Estimates for ideal, clean interfaces

formula  functional  remark  interfacial work of separation [J m⁻²]
Mo(110) on a V2O5(001) (shcherbinaite structure) substrate  surrogate r2SCAN+rVV10  this method failed a lab check: a work of adhesion's change between two substrates  2.48
tetragonal NbPd3(001) on rhombohedral SrUO4(01-12)  surrogate r2SCAN+rVV10  this method failed a lab check: work of separation  2.51